Interstitial strontium (Sr_{i}) in Ba3SrSn3O10 in Pmn21 was studied in ML-r2SCAN with HSE06 band edges (remark: further charges may be stable), where its ε(1+/0) − E_v equals 2.94 eV.